Formula  Functional  Interfacial energy [J m⁻²]
V3Si/AlGaN2(10-10) Schottky junction  ML-r²SCAN  1.56